La6WO12 (space group R-3), V on W's site, in the growth that favours it most by ML-r2SCAN+rVV10 with HSE06 band edges (remark: further charges may be stable) -> formation energy (E_F = E_g/2) 0.88 eV
AcMn2Fe2O6 (space group R-3c) by ML-r2SCAN+U -> average linear thermal expansion coefficient at room temperature 7.1 ppm/°C
SrBa7Mn5Ti3O24 (space group Cm) by ML-HSE06 -> estimated E_g 2.92 eV
Ta2B/InAlAs2(110) interface by ML-r2SCAN -> areal energy density of the interface 1.48 J/m^2
β-(InxGa1−x)2O3 (x = 0.125)/β-Al1.25In0.5Ga0.25O3 interface, (001) orientation, at the in-plane lattice constant of β-Al0.75In0.5Ga0.75O3 by an ML model of a dielectric-dependent hybrid with spin–orbit coupling (remark: this method failed a lab check) -> conduction-band offset (β-Al1.25In0.5Ga0.25O3 minus β-In0.25Ga1.75O3) 0.60 eV
orthorhombic CaSiO3 (space group Pnma, orthorhombic), (011)-oriented surface by an ML model of the study of adsorption in HSE06+D4 (starting from r2SCAN's structures) -> O adsorption energy (HSE06+D4) 2.80 eV
Cr3Si/c-BN(001) interface by ML-r2SCAN -> areal energy density of the interface 4.44 J/m^2
Na3Re4O12 (space group Im-3) by ML-r2SCAN -> K_0 202 GPa
GaAs/In0.3125Al0.6875P on Al0.3125Ga0.6875As(001) by ML-HSE06 with spin–orbit coupling (remark: this method failed a lab check) -> conduction-band offset (In0.3125Al0.6875P minus GaAs) -0.01 eV
amorphous Se-As-In (19 at.% As and 18 at.% In, balance Se) by ML-r2SCAN+rVV10 (remark: a learned potential made the glass) -> Young's modulus (Y) 22.0 GPa
amorphous Si0.333C0.667:H (16 at.% H, mass density 2.723 g cm⁻³) by ML-r2SCAN+rVV10 (remark: a learned potential made the glass) -> Young's modulus (Y) 263 GPa
tetragonal CrBi2O4 (space group I4/mmm, tetragonal) by ML-PBEsol -> bulk resistivity at room temperature 41.1 micro-ohm cm
monoclinic RbTaAs2O8 (space group C2/m, monoclinic) by ML-r2SCAN -> K_0 31.5 GPa
tetragonal CdAg2SiS4 (space group I-42m, tetragonal), substitutional Pd impurity at the Ag site (Pd(Ag)) by an ML model of the study of a defect (r2SCAN, against HSE06's band edges, with one trapped carrier's self-interaction removed) (remark: further charges may be stable) -> E_form (mid-gap Fermi level, growth conditions favoring the defect) 1.03 eV
monoclinic Cu3PdSr3 (space group C2/m, monoclinic), (10-1)-oriented surface by ML-r2SCAN -> WF 2.55 eV
GaAs1−xSbx (x = 0.0625)/InxGa1−xAs (x = 0.375) interface, (001) orientation, at the in-plane lattice constant of GaAs by ML-HSE06 with spin–orbit coupling (remark: this method failed a lab check) -> conduction-band offset (In0.375Ga0.625As minus GaAs0.9375Sb0.0625) -0.28 eV